compound & symmetry & system & theory & remark & result \\
\hline
monoclinic YSb3Se6 & P21/m & antimony on the selenium site, defect formation energy minimized over growth conditions & ML-r²SCAN+rVV10 with HSE06 band edges & further charges may be stable & formation energy ΔE_f with the Fermi level at the center of the bandgap 0.68 eV \\
MgTeF6 & Fdd2 & - & ML-r2SCAN meta-GGA & - & CBM effective mass 2.17 m_0 \\
tetragonal Sr2Nb5O9(001) grown on rhombohedral cesium oxide (0001) & - & - & ML-r²SCAN+rVV10 & this method failed a lab check & work of separation 0.43 J/m2 \\
trigonal Rb5Sb3H5Ir3 & P3m1 & - & ML-r²SCAN+rVV10 & - & CBM effective mass 0.54 m_0 \\
R-3m KHoS2(0001) on Fm-3m TaN(100) & - & - & ML-r²SCAN+rVV10 & this method failed a lab check & work of separation 0.25 J/m2 \\
Li8Bi2PbO10 & C2/m & - & ML-r2SCAN meta-GGA & - & estimated bandgap energy 0.80 eV \\
hexagonal potassium tetrasilicate & P63/m & - & ML-r2SCAN meta-GGA & - & optical dielectric constant calculated with r2SCAN 2.59 \\
amorphous Hf16.2La15.8Bi4.8O63.2 & - & - & ML-r²SCAN+rVV10 & a learned potential made the glass & ΔE_form -3.46 eV atom⁻¹ \\
rhombohedral Ho3ScO6 & R-3 & holmium-site zirconium & ML-DD-RSH-CAM & further charges may be stable; 4f levels left out & (1+/0) charge transition level above the VBM 6.51 eV \\
TiPt3/H-terminated diamond(111) & - & - & ML-r²SCAN with HSE06 band edges & this method failed a lab check & Φ_Bn 4.74 eV \\
tetragonal ZrInGe(001) surface & P-4m2 & - & ML-r2SCAN meta-GGA & - & γ_surf 0.90 J/m2 \\
orthorhombic TiNbMo6 & Amm2 & - & ML-r2SCAN meta-GGA & - & bulk modulus B_0 239 GPa \\
Mn3Fe7Si2 & Immm & - & ML-r2SCAN meta-GGA & - & formation energy from the elements -0.10 eV atom⁻¹ \\
hexagonal zinc oxide (11-20) on top of cubic strontium titanate (100) & - & - & ML-r²SCAN+rVV10 with HSE06 band edges & - & barrier height for holes going from ZnO to SrTiO3 0.07 eV \\
P-42m AgIn5Se8(001) on I-42d AgGaS2(101) & - & - & ML-r²SCAN+rVV10 with HSE06 band edges & - & barrier height for holes going from AgIn5Se8 to AgGaS2 -0.06 eV \\
cubic Ba3Li13Ag6Sn6 & Fm-3m & - & ML-r2SCAN meta-GGA & - & intraband plasma frequency 2.66 eV \\